Machine-learning estimates, not calculations

Crystal	Theory	Remark	Work of separation [J/m²]
Cs₂HgO₂(110) (I4/mmm)/PbI₂(0001) (P6₃mc) interface	ML-predicted r²SCAN+rVV10	-	0.22
Be(0001) (P6₃/mmc)/Au(111) (Fm-3m) interface	ML-predicted r²SCAN+rVV10	-	2.64
BaSe₃(101) (P-42₁m)/Sr₄As₂O(101) (I4/mmm) interface	ML-predicted r²SCAN+rVV10	-	0.99
Pnnm CrB4(001) on P21/m ZrSe3(001)	ML-predicted r²SCAN+rVV10	this method failed a lab check: work of separation	1.04
P21/m Ir4Si5(001) on Fm-3m PbS(100)	ML-predicted r²SCAN+rVV10	this method failed a lab check: work of separation	1.45
Ag(111) (Fm-3m)/BaCl₂(001) (Pnma) interface	ML-predicted r²SCAN+rVV10	this method failed a lab check: work of separation	0.49
LaSb(100) (Fm-3m)/HfZrO₄(001) (P-1) [baddeleyite (001)] interface	ML-predicted r²SCAN+rVV10	this method failed a lab check: work of separation	0.94
Fm-3m Li2Se(110) on R-3c PrAlO3(11-20)	ML-predicted r²SCAN+rVV10	-	1.16
Pt₃Ge₂(100) (Pnma)/ZrGe(001) (Pnma) interface	ML-predicted r²SCAN+rVV10	-	3
I41/amd Sn(101) on Cmcm Pd3S(001)	ML-predicted r²SCAN+rVV10	-	2.67
Ti₂O(01-11) (P-3m1)/LuS(100) (Fm-3m) interface	ML-predicted r²SCAN+rVV10	-	1.48
Ti₉Se₂(100) (Pbam)/CaIn₂P₂(0001) (P6₃/mmc) interface	ML-predicted r²SCAN+rVV10	this method failed a lab check: work of separation	2.62